Surrogate-model predictions

monoclinic HfO2 in P21/c, boron replacing a hafnium atom paired with tungsten at a hafnium site by ML-HSE06 -> energy gain upon B_Hf(-2) + W_Hf(-1) → B_Hf–W_Hf(-3) 0.13 eV
zinc-blende GaAs in F-43m, one F atom in place of a host As atom next to one Cu atom in place of a host Ga atom by ML-predicted HSE06 -> stabilization energy of the pair in Cu_Ga(-2) + F_As(0) → Cu_Ga–F_As(-2) 0.82 eV
Hf0.5Zr0.5O2 in hafnia's polar orthorhombic form, with Hf and Zr in alternate (001) planes, complex of beryllium substituting for zirconium and strontium at a hafnium site by ML-HSE06 -> binding energy (positive if they attract) (Fermi level at the conduction band's bottom) -0.05 eV
anatase (titanium(IV) oxide), vanadium interstitial adjacent to a Fe interstitial by ML-predicted DFT-HSE06 -> complex binding energy for Fe<sub>i</sub><sup>+1</sup> + vanadium<sub>i</sub><sup>0</sup> + e⁻ → (Fe<sub>i</sub>-vanadium<sub>i</sub>)<sup>0</sup> (positive means attraction) 0.32 eV